Machine-learning estimates, not calculations

ML-estimated HSE06 gives the Li_Hf-K_i complex in monoclinic HfO2 an energy gain upon Li_Hf(0) + K_i(+1) → Li_Hf–K_i(+1) of 1.15 eV.
surrogate HSE06 predicts that N at an O site paired with an extra, interstitial Li atom in sapphire (Al2O3) has a binding energy (positive if they attract) (N_O(-1) + Li_i(-1) → N_O–Li_i(-2)) of 0.03 eV.